Properties predicted by machine learning.

At the ML-r²SCAN level, LaAu3F12 (R-3c, rhombohedral) shows an effective mass of electrons of 8.1 m₀.
According to ML-r2SCAN+rVV10, Mn3H25C37NO14 (P-1, triclinic) has an effective mass of electrons of 6.7 m₀.
According to ML-HSE06 with spin-orbit coupling where it matters, over all directions, La2SiO4 (Pc, monoclinic) has an effective mass of electrons of 1.61 m₀.
At the ML-r2SCAN+U level, Ba7Ga2Fe14O31 (Pcca, orthorhombic) shows an effective mass of electrons of 9.2 m₀.
At the ML-r2SCAN+rVV10 level, Sc6CrGe2Se14 (P1, triclinic) shows an effective mass of electrons of 1.81 m₀.
According to ML-r²SCAN, Cu2GaAlBr2S2 (C2, monoclinic) has an effective mass of electrons of 0.53 m₀.
According to ML-r2SCAN+rVV10, RaSr4S5 (Immm, orthorhombic) has an effective mass of electrons of 0.45 m₀.
At the ML-r2SCAN+rVV10 level, H29C31N7O2 (P1, triclinic) shows an effective mass of electrons of 9.4 m₀.
At the ML-r²SCAN level, titanium diphosphate (P63/m, hexagonal) shows an effective mass of electrons of 2.9 m₀.
At the ML-r2SCAN+U level, Ba3FeGaSe6 (R-3c, rhombohedral) shows an effective mass of electrons of 5.2 m₀.
At the ML-r²SCAN level, Cs2Y6Fe3Ag6Te18 (C2/c, monoclinic) shows an effective mass of electrons of 3.7 m₀.
According to ML-r2SCAN+rVV10, CsUI6 (C2/m) has an effective mass of electrons of 4.3 m₀.
At the ML-r2SCAN+rVV10 level, ScSbTe3 (Pnma, orthorhombic) shows an effective mass of electrons of 0.58 m₀.
According to ML-r²SCAN, B4Te2CCl6O7 (Pnma, orthorhombic) has an effective mass of electrons of 8.4 m₀.
According to ML-r²SCAN, Sr4CuSi2AgF16 (Cmc21) has an effective mass of electrons of 0.89 m₀.
At the ML-r2SCAN+rVV10 level, C10H12O4P2 (P-1, triclinic) shows an effective mass of electrons of 3.4 m₀.
According to ML-r²SCAN, K2Pd(SeO4)2 (P-1, triclinic) has an effective mass of electrons of 6.5 m₀.
At the ML-r2SCAN+U level, Zr3Ti2Mn4B6O28 (P1, triclinic) shows an effective mass of electrons of 7.7 m₀.
At the ML-r²SCAN level, barium zinc fluoride (Cmc21, orthorhombic) shows an effective mass of electrons of 0.53 m₀.
According to ML-r2SCAN+U, Cr2Am(As2O7)2 (P-42m, tetragonal) has an effective mass of electrons of 9.0 m₀.
According to ML-r²SCAN, Mg5Sn6F16 (P-62m, hexagonal) has an effective mass of electrons of 0.66 m₀.
At the ML-r2SCAN+U+rVV10 level, Cs7Ca3Mn3NiI3Br18 (R-3, rhombohedral) shows an effective mass of electrons of 16.1 m₀.
According to ML-r2SCAN+U, FeTi2SnO6 (R3, rhombohedral) has an effective mass of electrons of 7.1 m₀.
At the ML-r²SCAN level, NaLiGe2F6 (C2/c) shows an effective mass of electrons of 1.42 m₀.
According to ML-r2SCAN+rVV10, CsGaBr3 (P21/c, monoclinic) has an effective mass of electrons of 1.95 m₀.
According to ML-r²SCAN, Hf7ZrO16 (P-1, triclinic) has an effective mass of electrons of 1.95 m₀.
According to ML-r²SCAN, Ag2B2TeS3 (C2) has an effective mass of electrons of 0.37 m₀.
According to ML-r²SCAN, PaMnCr2SeO10 (P31, trigonal) has an effective mass of electrons of 5.6 m₀.
According to ML-r²SCAN, Cs2Cd2(SO4)3 (P213, cubic) has an effective mass of electrons of 0.52 m₀.
According to ML-r²SCAN, YCuP2S6 (P21, monoclinic) has an effective mass of electrons of 1.53 m₀.
According to ML-r2SCAN+rVV10, K3LaCe2Te6 (C2/m) has an effective mass of electrons of 23.8 m₀.
According to ML-r²SCAN, LiMgInMo3O12 (P-1, triclinic) has an effective mass of electrons of 8.0 m₀.